Output of a DFT surrogate for materials that may not exist (not calculations).

When Ca3Mg2Ge10Pt5 in Immm is calculated with ML-r²SCAN (remark: without LO-TO splitting), the maximum zone-center phonon frequency (no LO-TO splitting) is 291 cm⁻¹.

When amorphous Y57Si33Al10 oxide is calculated with ML-r²SCAN (remark: a learned potential made the glass), the energy of formation per atom is -3.46 eV atom⁻¹.

We ran ML-r²SCAN+rVV10 on GeB3Sb2As6 in Cmcm and found that its elastic shear modulus is 26.8 GPa.

When a neutral oxygen monovacancy (V_O) in Cu2Th7O12 in P-3m1 (oxygen-rich environment) is calculated with ML-r²SCAN, the formation energy E_f is 6.30 eV.

We ran ML-r²SCAN on largely disordered PbZn on amorphous HfO2 (remark: a learned potential made the glass; this method failed a lab check) and found that its metal gate effective work function is 3.99 eV.

When a Cu (111) coating on LiYF4 (112) is calculated with ML-r²SCAN+rVV10 (remark: this method failed a lab check), the work of separation is 0.44 J/m².

We ran ML-r²SCAN on RbTlO2 in R-3m and found that its predicted bandgap is 1.25 eV.

When a neutral sulfur monovacancy (V_S) in GaMo4S8 in F-43m (sulfur-rich environment) is calculated with ML-r²SCAN, the formation energy E_f is 3.36 eV.

We ran ML-r²SCAN on the (211) surface of GaAsO4 in P42/mnm (from the bulk band edges) and found that its E_vac − E_VBM is 8.17 eV.

When ZrGe3N4 in Pm-3m is calculated with ML-r²SCAN, the mean linear CTE at 300 K is 13.4 ppm/K.

When amorphous Hf0.66Y0.34O1.286N0.363 is calculated with ML-r²SCAN+rVV10 (remark: a learned potential made the glass), the ΔE_form is -3.31 eV atom⁻¹.

We ran ML-r²SCAN on LaB6 on α-Ga2O3(0001) and found that its interface energy E_int is -1.98 J/m².